Surrogate-model predictions

Task: estimate the surrogate r2SCAN+rVV10 result for a fcc Ni(100)/tetragonal Zr3GeO8(001) stack (remark: this method failed a lab check: work of separation).
Answer: work of separation 2.01 J/m²

Q: What does surrogate r2SCAN+rVV10 give for a CsCl-type TmTl(111)/cubic VN(100) stack?
A: The work of separation is 1.85 J/m².

Task: estimate the surrogate r2SCAN+rVV10 result for Pm-3m TmIn3(100) on P4/mcc TaTe4(110).
Answer: work of separation 1.16 J/m²

Task: estimate the surrogate r2SCAN+rVV10 result for Pbam Y4C5(110) on Fm-3m Rh(100).
Answer: work of separation 3.71 J/m²

Task: estimate the surrogate r2SCAN+rVV10 result for a tetragonal V3B2(201)/rhombohedral KLuS2(10-14) stack (remark: this method failed a lab check: work of separation).
Answer: work of separation 1.31 J/m²

Q: What does surrogate r2SCAN+rVV10 give for P4/mmm CuAu(101) on Pmn21 Cu2ZnSiS4(010) (remark: this method failed a lab check: work of separation)?
A: The work of separation is 0.91 J/m².

Q: What does surrogate r2SCAN+rVV10 give for P42/mnm MoO2(101) on P42/mnm SnO2(100) (remark: this method failed a lab check: work of separation)?
A: The work of separation is 2.42 J/m².

Q: What does surrogate r2SCAN+rVV10 give for Pb(001) on CaTiO3(100) (orthorhombic perovskite type) (remark: this method failed a lab check: a work of adhesion's change between two substrates)?
A: The work of separation is 0.41 J/m².

Q: What does surrogate r2SCAN+rVV10 give for a cubic PbSe(100)/tetragonal Ba2CaWO6(110) stack?
A: The work of separation is 1.05 J/m².

Task: estimate the surrogate r2SCAN+rVV10 result for a fcc Au(110)/orthorhombic BaAg2(011) stack.
Answer: work of separation 1.93 J/m²

Task: estimate the surrogate r2SCAN+rVV10 result for a cubic Mo3Ge(100)/trigonal Pr2O2S(0001) stack (remark: this method failed a lab check: work of separation).
Answer: work of separation 1.53 J/m²

Q: What does surrogate r2SCAN+rVV10 give for a Heusler Co2MnGe(110)/cubic Ta3Al2C(110) stack?
A: The work of separation is 4.17 J/m².

Task: estimate the surrogate r2SCAN+rVV10 result for a hexagonal Co(10-10)/cubic LaPt2(111) stack.
Answer: work of separation 3.13 J/m²

Task: estimate the surrogate r2SCAN+rVV10 result for Pm-3m VTc(110) on Pm-3m BaSnO3(110) (remark: this method failed a lab check: work of separation).
Answer: work of separation 2.91 J/m²

Task: estimate the surrogate r2SCAN+rVV10 result for a rhombohedral Sb(0001)/tetragonal V8N(110) stack.
Answer: work of separation 2.93 J/m²

Q: What does surrogate r2SCAN+rVV10 give for P63/mmc Os(0001) on Fd-3m ScNi2(111)?
A: The work of separation is 5.26 J/m².